Estimates, from a fitted model

# ML-estimated atomic volume [Å³ per atom]
Nb2BaCuS7: 22
P-1 NbTe2Cl6: 29
SeAlSn: 27
ErFeV: 17.5
Ti3Ta2C4: 11.5
BaReC4H4N2O4: 12.5
Nb2SB0.1C0.9: 13.8
BrC10H19O6: 8.9
C16Se12H8I3Br4: 19.6
Bi2Mo9I2Br12Cl12: 27
Rb3TiCO8: 16.0
V2Pt10Se2Mo: 15.3
LiAuCl4: 24
K3Fe3As2O11: 15.0
In2Ag2TeS3: 26
SrBeSiO4: 11.8
Sr0.1Ba1.9Y3Si3O12F: 14.0
Cu0.96Si0.04: 11.7
Ge0.74Sn0.26Te: 29
NaMg2HV2O7: 11.1
H6Ge5BiO4: 14.3
Rb2PdSe2O8: 17.7
CuH4IO5F: 10.8
CaH4FeClO5: 11.1